Estimated by a model fitted to DFT

Calculations on lutetium at the hafnium position complexed with interstitial iron in m-HfO₂ with ML-predicted HSE06 hybrid DFT yield a binding energy (positive if they attract) (between neutral defects) of 3.56 eV.